SrRh4Sn2 (P42/mnm) | ML-DFT-r2SCAN | heat of formation -0.47 eV per atom
CaNi3Si2 (C2/m, monoclinic) | ML-DFT-r2SCAN | heat of formation -0.58 eV per atom
IrZnGa (Fdd2, orthorhombic) | ML-DFT-r2SCAN | heat of formation -0.38 eV per atom
SrAu2Se2 (I4_1/amd, tetragonal) | ML-r²SCAN+rVV10 | heat of formation -0.91 eV per atom
Mn16H24N6O8 (P-1, triclinic) | ML-r²SCAN+rVV10 | heat of formation -0.76 eV per atom
Cr2CuTeS2 (R-3m, rhombohedral) | ML-DFT-r2SCAN | heat of formation -0.62 eV per atom
Pr5Ti2VAs2O16 (C2/m) | ML-DFT-r2SCAN | heat of formation -3.06 eV per atom
Cs2(NO3)Br (Imm2, orthorhombic) | ML-DFT-r2SCAN | heat of formation -1.31 eV per atom
Ba2SiSb4 (I-42d, tetragonal) | ML-DFT-r2SCAN | heat of formation -0.65 eV per atom
BaCaTi2O6 (Cmcm, orthorhombic) | ML-DFT-r2SCAN | heat of formation -3.41 eV per atom
SrSnGeSbAs (P42) | ML-DFT-HSE06 | heat of formation -0.43 eV per atom
PbPO3Cl3 (P-1, triclinic) | ML-DFT-r2SCAN | heat of formation -1.59 eV per atom
Na3Nb3ZnGe5BiSb5 (P1, triclinic) | ML-r²SCAN+rVV10 | heat of formation -0.25 eV per atom
AgSnSbTe3 (P3m1) | ML-r²SCAN+rVV10 | heat of formation -0.14 eV per atom
Ti5C4As (P6_3/mmc, hexagonal) | ML-DFT-r2SCAN | heat of formation -0.97 eV per atom
CsSbAs (C2/m, monoclinic) | ML-r²SCAN+rVV10 | heat of formation -0.47 eV per atom